Estimates, from a fitted model

For each compound: ML-estimated enthalpy of formation [eV/atom]; ML-estimated total thermal conductivity [W m⁻¹ K⁻¹]
NaGa -0.17 6.8
Co$_{2}$Ho$_{3}$Te$_{3}$As$_{3}$O$_{20}$ -2.01 1.7
Zr$_{2}$N -1.41 28
CeEr -0.06 10
Sc$_{5}$Gd$_{3}$O$_{12}$ -3.90 3.6
NbTi2 -0.03 14
Co3Cr2(GeO4)3 -1.91 4.4
BiS$_{0.14}$Se$_{0.86}$I -0.36 0.57